Learned estimates of DFT results for materials that may not exist

Formula & Theory & Remark & Reversible work per unit area to separate the interface into two free surfaces [J/m²] \\
\hline
Cr(110)/orthorhombic perovskite-type LaScO3(001) interface & ML-r2SCAN+rVV10 & this method failed a lab check & 2.12 \\
Ru(0001)/Ti-ended 211 MAX-type Ti2SnC(0001) interface & ML-r2SCAN+rVV10 & this method failed a lab check & 5.67 \\
Pb(111) on BeO(10−10) (wurtzite structure) & ML-r2SCAN+rVV10 & this method failed a lab check & 0.35 \\
Ce(001)/Hf-ended orthorhombic perovskite-type SrHfO3(010) interface & ML-r2SCAN+rVV10 & this method failed a lab check & 1.82 \\
Ta(110)/orthorhombic perovskite-type SrHfO3(001) interface & ML-r2SCAN+rVV10 & this method failed a lab check & 2.15 \\
W(110) on W5Si3(101) (W5Si3 structure) & ML-r2SCAN+rVV10 & this method failed a lab check & 5.11 \\
Al3Sc(111) on Si3N4(10−10) (β-silicon nitride structure) & ML-r2SCAN+rVV10 & this method failed a lab check & 2.48 \\
Ag(001)/Sc-ended aluminium diboride-type ScB2(0001) interface & ML-r2SCAN+rVV10 & this method failed a lab check & 2.78 \\
Pd(001) on LaInO3(100) (orthorhombic perovskite structure) & ML-r2SCAN+rVV10 & this method failed a lab check & 1.68 \\
Pt3Sn(111)/orthorhombic perovskite-type LaScO3(010) interface & ML-r2SCAN+rVV10 & this method failed a lab check & 1.40 \\
Bi(0001)/calcite-type CaCO3(10−14) interface & ML-r2SCAN+rVV10 & this method failed a lab check & 0.26 \\
NiAl(110)/calcium hexaboride-type LaB6(111) interface & ML-r2SCAN+rVV10 & this method failed a lab check & 1.83 \\
Cd(0001)/wurtzite-type BeO(10−10) interface & ML-r2SCAN+rVV10 & this method failed a lab check & 0.41 \\
Rh(111)/TaN(110) (rock salt type) interface & ML-r2SCAN+rVV10 & this method failed a lab check & 4.85 \\
CuZn(110)/rock salt-type LiF(001) interface & ML-r2SCAN+rVV10 & this method failed a lab check & 0.31 \\
Ru(0001)/Zr-ended orthorhombic perovskite-type CaZrO3(010) interface & ML-r2SCAN+rVV10 & this method failed a lab check & 1.75 \\